Estimated by a model fitted to DFT

[ML-HSE06] monoclinic HfO2 (P21/c), P on O's site next to W on Hf's site: fixed-charge binding energy (q = -2) = 0.65 eV
[ML-predicted HSE06] crystalline InGaZnO4, with Ga and Zn ordered in rows, B on In's site next to interstitial H: complex binding energy with E_F at the valence band's top = 0.58 eV
[ML-predicted HSE06] alpha-Al2O3 (R-3c), substitutional Li on the Al sublattice beside Ge substituting for Al: binding energy (positive if they attract) (Ge_Al(+1) + Li_Al(+1) → Ge_Al–Li_Al(+2)) = 0.03 eV
[surrogate HSE06] diamond, B at a site normally held by C immediately neighbouring interstitial Cr: binding energy when E_F lies at the valence band's top = 2.95 eV
[ML-HSE06] wurtzite GaN, single Mn atom replacing Ga and Ba on the Ga sublattice side by side: binding energy (positive if they attract) (Ba_Ga(0) + Mn_Ga(+1) → Ba_Ga–Mn_Ga(+1)) = 1.03 eV
[ML-HSE06] monoclinic ZrO2, Li_Zr-V_Zr complex: binding energy of the 0 complex = 1.26 eV
[estimated HSE06] wurtzite ZnO, Ga_Zn-P_Zn complex: defect-pair binding energy for Ga_Zn(+1) + P_Zn(+3) → Ga_Zn–P_Zn(+4) = -1.29 eV
[ML-HSE06] A-type La2O3, Cu on La's site next to Ge on La's site: binding energy for E_F pinned at mid-gap = 0.67 eV
[ML-predicted HSE06] cubic Sc2O3 (Ia-3), B-on-Sc substitution with Mg on the Sc sublattice as its nearest neighbour: binding energy associated with B_Sc(+1) + Mg_Sc(-1) → B_Sc–Mg_Sc(0) = 0.59 eV
[ML-estimated HSE06] romarchite (SnO), substitutional carbon on the oxygen sublattice paired with potassium in place of one tin atom: binding energy (positive if they attract) (Fermi level at the conduction band's bottom) = -0.12 eV
[ML-HSE06] zinc-blende InP (F-43m), Ca_In substitutional defect adjacent to substitutional Ta on the In site: binding energy associated with Ca_In(-1) + Ta_In(+2) → Ca_In–Ta_In(+1) = 0.63 eV
[estimated HSE06] anatase TiO2, interstitial Mn and the V_Ti defect on neighbouring sites: binding energy (positive if they attract) (Fermi level at the host's own trapped hole's level) = -1.86 eV
[ML-HSE06] wurtzite AlN (P63mc), first-neighbour pair formed by the W-on-Al substitution and the K interstitial: binding energy at E_F = the conduction band's bottom = 1.87 eV
[estimated HSE06] zinc-blende BAs, nearest-neighbour pair of the P-on-B substitution and an interstitial Ni atom: stabilization energy of the pair in P_B(+2) + Ni_i(0) → P_B–Ni_i(+2) = -0.07 eV
[estimated HSE06] 2H-WS2, Mn in place of one W atom next to an extra, interstitial Ni atom: binding energy associated with Mn_W(0) + Ni_i(0) → Mn_W–Ni_i(0) = 0.4 eV
[ML-estimated HSE06] zinc-blende ZnTe, C on Zn's site next to I on Te's site: binding energy for E_F pinned at the valence band's top = -0.63 eV
[ML-HSE06] zinc-blende BN, Ni atom at an interstitial site beside Be substituting for B: binding energy in the neutral charge state = 4.56 eV
[surrogate HSE06] cubic GaAs, C at an interstitial site directly beside interstitial Li: complex binding energy with E_F at the conduction band's bottom = 0.85 eV
[surrogate HSE06] 4H-SiC, V_C-Cl_i pair: binding energy (positive if they attract) (v_C(0) + Cl_i(+1) → v_C–Cl_i(+1)) = 3.09 eV
[surrogate HSE06] In0.5Ga0.5As, with In and Ga in alternate (001) planes (the real alloy is mostly random), extra N atom between lattice sites adjacent to interstitial Ni: binding energy evaluated at the conduction band's bottom = 0.6 eV
[surrogate HSE06] α-quartz SiO2 (P3221), C atom at an interstitial site beside a B atom occupying a Si site: binding energy (attraction positive) for B_Si(-1) + C_i(+1) → B_Si–C_i(0) = 2.82 eV
[ML-HSE06] β-Ga2O3 (C2/m), Ge on the Ga sublattice in the first coordination shell of the F_i defect: binding energy evaluated at the host's own trapped hole's level = -0.4 eV
[ML-HSE06] HfSiO4 (I41/amd), Si_Hf substitutional defect in the first coordination shell of the Na_Hf substitutional defect: binding energy (positive if they attract) (Fermi level at the valence band's top) = 0.41 eV
[estimated HSE06] silicon, V_Si-Cu_i pair: pair binding energy at total charge -1 = 2.03 eV
[estimated HSE06] zinc-blende SiGe (F-43m), Au on Ge's site next to P on Ge's site, an ordered alloy: Fermi-level-dependent binding energy at the conduction band's bottom = 0.74 eV
[surrogate HSE06] zinc-blende ZnSe, substitutional Sr on the Zn sublattice paired with a V_Se vacancy: fixed-charge binding energy (q = +2) = 0.66 eV
[ML-predicted HSE06] tetragonal SrTiO3 (I4/mcm), complex of Hf replacing a Sr atom and Si on the Ti site: complex binding energy, Hf_Sr(+2) + Si_Ti(0) → Hf_Sr–Si_Ti(+2) = 0.04 eV
[ML-HSE06] rutile GeO2 (P42/mnm), As_Ge-Cl_i pair: complex binding energy, As_Ge(+1) + Cl_i(-1) → As_Ge–Cl_i(0) = 0.79 eV